# Surrogate-model predictions

With ML-r2SCAN with HSE06 band edges, we obtain for Ni on Ga's site in CuGa2AsS2 (space group I-4m2) (remark: further charges may be stable) a donor level (+/0) above E_v of 0.2 eV.
Calculations on N replacing O in Ag₂BaO₂ (space group I4₁/amd, No. 141) with ML-r2SCAN with HSE06 band edges (remark: further charges may be stable) yield a donor level (+/0) above E_v of 0.7 eV.